ML estimates for possibly hypothetical materials

| Compound | Space group | Case | Theory | Remark | Result |
|---|---|---|---|---|---|
| Re (0001)–ZrSi (111) interface | - | - | ML-r2SCAN+rVV10 | this method failed a lab check | interfacial work of separation 4.05 J/m2 |
| Ni (111)–Bi2O3 (010) interface | - | - | ML-r2SCAN+rVV10 with HSE06 band edges | - | n-type Schottky barrier height 1.27 eV |
| (1 1 1) intermetallic Sc8MoGa2Zr surface | P4_2/mmc | - | ML-r²SCAN | - | surface energy γ 1.42 J/m2 |
| AgZnAlSe3 | Cm | Al on Zn's site | ML-r2SCAN+rVV10 with HSE06 band edges | further charges may be stable | (+/0) charge transition level above the VBM 1.65 eV |
| CaTiO3 (calcium titanium trioxide) | Pnma | interstitial Cl atom | an ML model of the study of a defect (r2SCAN, against HSE06's band edges) | further charges may be stable | E_form (mid-gap Fermi level, growth conditions favoring the defect) 5.72 eV |
| C32H32N2O3 | C2 | - | ML-r²SCAN | - | electronic dielectric constant 2.77 |
| Bi6O8F | R-3 | - | ML-r²SCAN | - | bare plasma frequency ωpl 1.40 eV |
| SrCuPuS3 (strontium copper plutonium sulfide) | Cmcm | at 300 K | ML-r2SCAN+rVV10 | - | isotopically pure lattice thermal conductivity 2.59 W/(m K) |
| In2S3 | I41/amd | interstitial H | ML-HSE | further charges may be stable | (+/0) charge transition level above the VBM 1.86 eV |
| 1L-MoS2/Ti (10-11) interface | - | - | ML-r2SCAN+rVV10 with HSE06 band edges | this method failed a lab check | n-type Schottky barrier height 1.01 eV |
| Nb2InPdO8 (niobium indium palladium oxide) | C222_1 | interstitial Nb | ML-r2SCAN with HSE06 band edges | further charges may be stable | (+/0) charge transition level above the VBM 1.61 eV |
| Co2MnSi (110) [Fm-3m]/SrZnO2 (101) [Pnma] | - | - | ML-r2SCAN+rVV10 | this method failed a lab check | interfacial work of separation 1.21 J/m2 |
| Co2CdO4 (cobalt cadmium oxide) | C2/m | - | ML-r2SCAN+rVV10 | - | estimated band-gap energy 1.08 eV |
| P6O13 | Fmmm | - | ML-r²SCAN | - | shear modulus 20.2 GPa |
| CuCoSnS4 (copper cobalt tin sulfide) | Imma | - | ML-r²SCAN | - | shear modulus 51 GPa |
| 1L-PdSe2/PdBi2 interface | - | - | ML-r2SCAN+rVV10 with HSE06 band edges | this method failed a lab check | n-type Schottky barrier height 0.62 eV |
| Mn3CrV4O16 | Pm | - | ML-r2SCAN+U | - | formation enthalpy -2.24 eV per atom |
| P-6m2 WC(10-10) on F-43m CuI(100) | - | - | ML-r2SCAN+rVV10 with HSE06 band edges | this method failed a lab check | n-type Schottky barrier height 2.18 eV |
| Ti4CuGe3 (titanium copper germanide) | I4/mcm | - | ML-r²SCAN | - | bulk modulus B 141 GPa |
| Ti2AlN (0001) [P6_3/mmc]/TaC (100) [Fm-3m] | - | - | ML-r2SCAN+rVV10 | this method failed a lab check | interfacial work of separation 4.09 J/m2 |
| AcOsGe3 (actinium osmium germanide) | Pm-3n | - | ML-r²SCAN | - | electron-phonon resistivity at 300 K 62 uOhm cm |
| Ta3Ir on amorphous ZrO2 | - | - | ML-r²SCAN | a learned potential made the glass | unrelaxed interfacial separation energy per unit area 3.69 J/m2 |
| K2Te8As | P3_121 | - | ML-HSE | - | electronic dielectric constant 12.7 |
| AlTa in contact with a-HfO2 | - | - | ML-r²SCAN | a learned potential made the glass | unrelaxed interfacial separation energy per unit area 2.23 J/m2 |